Estimates from a network trained on simulations for possibly hypothetical materials (not first-principles results):

Within ML-r²SCAN+rVV10 with HSE06 band edges, La(001)/Ta2O5(110) is found to have an electron barrier of 0.6 eV. The (010) surface plane of Ga2Mg4Sn6V3 (space group Fddd) was studied in ML-r2SCAN meta-GGA, where its work function equals 4.0 eV. Within ML-r²SCAN with HSE06 band edges, Ge(001) covered by ScIr (remark: this method failed a lab check) is found to have an electron barrier of 0.3 eV. A neutral Ir vacancy in IrSn3 (space group Pm-3m) (Ir-rich) was studied in ML-r2SCAN meta-GGA, where its defect formation energy equals 1.2 eV. F6KPtTl (space group P-31c) was studied in ML-r2SCAN meta-GGA, where its predicted band gap equals 3.0 eV. amorphous Fe67B21Ti12 was studied in ML-r2SCAN meta-GGA (remark: a learned potential made the glass), where its density equals 6.9 g/cm³. Within ML-r²SCAN+rVV10 with HSE06 band edges, TiN(001)/SrO-ended SrTiO3(001) is found to have an electron barrier of 0.1 eV. In(101)/V2O5(001) was studied in ML-r²SCAN+rVV10 with HSE06 band edges, where its electron barrier equals 0.5 eV. Within ML-r²SCAN, quasi-harmonic to first order, Ge7La2SnTi6 (space group P4/mmm) is found to have a mean linear thermal expansion at 300 K by r2SCAN of 11 10⁻⁶/K. CCrTi3 (space group P4/mmm) was studied in ML-r2SCAN meta-GGA, where its bulk modulus equals 140 GPa. Within ML-r2SCAN meta-GGA, AgScSe2 (space group P6_3mc) (temperature: 300) is found to have a mean lattice thermal conductivity with one isotope of each element at 300 K by the Boltzmann equation in r2SCAN of 1.0 W/(m K). Within ML-r2SCAN meta-GGA, the (100) surface plane of Cl2SeSi (space group C2/c) is found to have a surface energy of 0.0 J/m².